Formula, Space group, System, Functional, Remark, Result
non-crystalline silicon phosphorus lithium oxide (Si0.48P0.32Li0.2O1.86), -, -, ML-r2SCAN+rVV10, a learned potential made the glass, formation energy relative to the pure elements -2.7 eV atom⁻¹
chalcopyrite MgSiSb2, -, -, ML-r2SCAN+rVV10, -, effective mass of electrons 0.3 m_0
RbCuInCl6, No. 5, -, ML-r2SCAN+rVV10, -, estimated band-gap energy 1.1 eV
Hf5MoFe4, No. 123, (110) face, ML-DFT (r2SCAN), -, WF 4.4 eV
CaTh3Pb3Cl20, Cmc21, -, ML-r2SCAN+rVV10, -, bulk modulus B_0 25 GPa
K6MgTe4, No. 186, -, ML-r2SCAN+rVV10, -, estimated band-gap energy 2.4 eV
C4H6N4O7, P-1, -, ML-hybrid DFT (HSE06), -, estimated band-gap energy 4.0 eV
Rb2IrN2, No. 164, -, ML-DFT (r2SCAN), -, shear modulus G 14 GPa